Machine-learning estimates, not calculations

| formula | theory | work of separation [J/m²] |
|---|---|---|
| FeSe2(101) (Pnnm)/KZnF3(100) (Pm-3m) junction | estimated r²SCAN+rVV10 | 0.59 |
| P-3m1 Ti2O(01-11) on Pm-3m FeCo(110) | estimated r²SCAN+rVV10 | 4.12 |